Estimated by a model fitted to DFT

[ML-HSE06] low quartz (SiO2), complex of beryllium replacing a silicon atom and a chromium atom at an interstitial site: binding energy of the complex formed via Be_Si(-2) + Cr_i(0) → Be_Si–Cr_i(-2) = 0.74 eV
[ML-predicted HSE06] zircon, ZrSiO4, complex of a fluorine atom occupying an oxygen site and sodium on the silicon site: fixed-charge binding energy for F_O(+1) + Na_Si(+2) → F_O–Na_Si(+3) = 0.89 eV
[ML-estimated HSE06] hafnon, HfSiO4, Na_i-Ni_i complex: binding energy of the complex formed via Na_i(-1) + Ni_i(0) → Na_i–Ni_i(-1) = 1.11 eV
[surrogate HSE06] 4H-SiC (P63mc), Pd on the Si sublattice in the first coordination shell of one Fe atom in an interstitial position: association energy for Pd_Si(-1) + Fe_i(0) → Pd_Si–Fe_i(-1) = 1.43 eV
[estimated HSE06] β-Si3N4, As_N-Te_N pair: binding energy with the Fermi level at mid-gap = 0.22 eV
[estimated HSE06] 2H-WS2 (P63/mmc), complex of C replacing a W atom and Sn at a W site: pair binding energy (C_W(-1) + Sn_W(-1) → C_W–Sn_W(-2)) = 0.51 eV
[ML-estimated HSE06] HfZrO4 (Pc), nearest-neighbor pair of Fe substituting for Zr and Br on the O site, an ordered alloy: binding energy associated with Br_O(-1) + Fe_Zr(-3) → Br_O–Fe_Zr(-4) = 0.83 eV
[ML-HSE06] monoclinic HfO2 (P21/c), Be_Hf-C_i complex: fixed-charge binding energy for Be_Hf(-2) + C_i(+1) → Be_Hf–C_i(-1) = 2.69 eV
[estimated HSE06] diamond cubic Si, first-neighbour pair formed by Sc occupying one Si site and a single Cr interstitial: energy gain upon Sc_Si(0) + Cr_i(+1) → Sc_Si–Cr_i(+1) = 1.03 eV
[surrogate HSE06] monoclinic ZrO2, Mg in place of one Zr atom next to substitutional S on the O sublattice: binding energy (positive if they attract) (Mg_Zr(-2) + S_O(+4) → Mg_Zr–S_O(+2)) = 3.43 eV
[estimated HSE06] bixbyite In2O3, nearest-neighbour configuration of As at a site normally held by In and substitutional S on the O site: binding energy (positive if they attract) (Fermi level at the host's own trapped hole's level) = -2.04 eV
[ML-predicted HSE06] β-Ga2O3, nearest-neighbour configuration of substitutional Sr on the Ga site and the Zn_Ga substitutional defect: binding energy (positive if they attract) (Sr_Ga(0) + Zn_Ga(+1) → Sr_Ga–Zn_Ga(+1)) = 0.56 eV
[surrogate HSE06] zinc-blende InP, Mo on the In sublattice and the Co_i defect on neighbouring sites: binding energy (positive if they attract) (Mo_In(0) + Co_i(+1) → Mo_In–Co_i(+1)) = 0.4 eV
[estimated HSE06] wurtzite BeO (P63mc), H_i-N_i complex: binding energy for H_i(-1) + N_i(-1) → H_i–N_i(-2) = 0.79 eV
[ML-HSE06] bulk 2H-WSe2, Ta-on-W substitution and the Ta-on-W substitution on neighbouring sites: binding energy, neutral complex from neutral partners = -0.15 eV
[ML-HSE06] bixbyite Y2O3, Li_Y substitution paired with a Cl atom at an interstitial site: energy released by the reaction Li_Y(-1) + Cl_i(+1) → Li_Y–Cl_i(0) = 1.98 eV
[surrogate HSE06] MgO (Fm-3m), zinc atom occupying a magnesium site next to a hydrogen atom at an interstitial site: binding energy (positive if they attract) (Zn_Mg(0) + H_i(+1) → Zn_Mg–H_i(+1)) = 0.42 eV
[ML-estimated HSE06] alpha-Al2O3, Ba on Al's site next to a vacancy of Al: stabilization energy of the pair in Ba_Al(+1) + v_Al(0) → Ba_Al–v_Al(+1) = 3.26 eV
[ML-HSE06] zinc-blende GaP, complex of an Al_Ga substitution and a Ba atom occupying a Ga site: binding energy evaluated at mid-gap = 0.12 eV
[estimated HSE06] fluorite CaF2, nearest-neighbour pair of one Si atom in place of a host F atom and the Na-on-Ca substitution: binding energy of the pair in charge state -2 = -0.15 eV
[surrogate HSE06] tetragonal rutile SnO2, complex of the Sb_Sn substitutional defect and the Si-on-Sn substitution at nearest-neighbour separation: binding energy (positive if they attract) (Fermi level at mid-gap) = 0.11 eV
[ML-HSE06] bulk 2H-MoS2, Re occupying one Mo site paired with one Cu atom in place of a host Mo atom at nearest-neighbour distance: binding energy (positive if they attract) (Cu_Mo(-1) + Re_Mo(+1) → Cu_Mo–Re_Mo(0)) = 0.55 eV
[surrogate HSE06] InGaZnO4 (P2/m), single Si atom replacing O in the first coordination shell of Hf substituting for Zn, an ordered alloy: neutral complex dissociation energy = 2.69 eV
[ML-HSE06] cuprite Cu2O, single Ga atom replacing Cu in the first coordination shell of an extra Ni atom between lattice sites: complex binding energy, Ga_Cu(0) + Ni_i(0) → Ga_Cu–Ni_i(0) = 0.21 eV
[estimated HSE06] wurtzite GaN, Al on Ga's site next to interstitial C: binding energy of the 0 complex = 0.22 eV
[surrogate HSE06] diamond, S replacing a C atom beside a Ga_C substitution: E_B (neutral) = 4.12 eV
[ML-HSE06] rhombohedral LaAlO3, Ag_La-Si_Al complex: fixed-charge binding energy for Ag_La(0) + Si_Al(+1) → Ag_La–Si_Al(+1) = 0.21 eV
[ML-HSE06] A-La2O3, first-neighbour pair formed by one F atom in place of a host O atom and C substituting for La: pair binding energy (C_La(-5) + F_O(-1) → C_La–F_O(-6)) = 1.08 eV
[ML-predicted HSE06] h-BN (P63/mmc), N on B's site next to interstitial Ni: binding energy in the neutral charge state = 2 eV
[ML-predicted HSE06] zinc-blende GaAs (F-43m), La substituting for Ga next to an O atom occupying an As site: binding energy of the pair in charge state -1 = 1.24 eV
[ML-estimated HSE06] 2H-AlN, lithium in place of one aluminum atom next to interstitial nitrogen: binding energy of the pair in charge state 0 = 2.55 eV
[surrogate HSE06] wurtzite ZnO, complex of I substituting for O and Se in place of one O atom: complex binding energy for total charge +1 = 0.05 eV